Formula	Space group	Functional	Static ε$_r$
AgTi$_2$Nb$_3$O$_{12}$	R-3c, #167	ML-DFT-r2SCAN	55.0
Lu3HgO6	P-1	ML-r²SCAN+U	15.7
La$_2$NdO$_4$Br	P4/mmm, #123	ML-DFT-r2SCAN	18.6
Zn$_2$Zr$_2$Ba$_3$B$_2$O$_{12}$	Pmmn, #59	ML-DFT-r2SCAN	19.1